Estimates from a network trained on simulations for known or invented materials.

a-Si-La-Zr-O-N (cation ratio Si:La:Zr = 49:37:14, N/(N+O) = 0.39) by ML-r2SCAN+rVV10 (remark: a learned potential made the glass) -> gravimetric density 4.77 g cm⁻³
a-As–Se–S (28 at.% As, 36 at.% Se and 36 at.% S) by ML-r2SCAN+rVV10 (remark: a learned potential made the glass) -> elastic modulus 13.1 GPa
CoSn2 on 3C-SiC(110) by ML-r2SCAN with HSE06 band edges (remark: this method failed a lab check) -> n-type SBH 0.64 eV
Ag5Au7 in C2/m by ML-r²SCAN -> estimated E$_g$ 0.00 eV
Mn in P4$_1$32, isolated Ir solute atom by ML-r²SCAN -> solution enthalpy referenced to the pure solute element -1.09 eV
Na$_2$ReF$_7$ in R3 by ML-r²SCAN -> estimated E$_g$ 1.37 eV
Zn$_3$IO$_5$F$_3$ in Cmmm by ML-r2SCAN+rVV10 (remark: without LO-TO splitting) -> ω$_{max}$(Γ) 798 cm⁻¹
a-TaBiNbO$_x$ (Ta:Bi:Nb = 73:19:8) by ML-r2SCAN+rVV10 (remark: a learned potential made the glass) -> elastic modulus 81 GPa
trigonal TiTe$_2$(0001) on top of hexagonal MoSe$_2$(0001) by ML-r2SCAN+rVV10 with HSE06 band edges (remark: this method failed a lab check) -> n-type SBH 0.92 eV
a-LaTaSiO$_x$ (La:Ta:Si = 36:35:29) by an ML model of a learned potential -> specific mass 5.80 g cm⁻³
BaAgBiTe3 in P21/m by ML-r2SCAN+rVV10 -> estimated E$_g$ 1.05 eV
I4/mmm ZrH2(112) on R-3m Th3N4(0001) by ML-r2SCAN+rVV10 (remark: this method failed a lab check) -> work of separation per unit area 1.73 J/m2
Ba$_3$Ho$_2$O$_5$Cl$_2$(100) surface in I4/mmm by ML-r²SCAN -> E$_{surf}$ 0.76 J/m2
amorphous In65Ni20Zn15 oxide by ML-r²SCAN (remark: a learned potential made the glass) -> static k value 15.4
Pnma ScAlO3(001) on Fm-3m SrS(100) by ML-r2SCAN+rVV10 (remark: this method failed a lab check) -> work of separation per unit area 0.68 J/m2
Fe2As in P4/nmm, (001) surface by ML-r²SCAN -> E$_{surf}$ 0.65 J/m2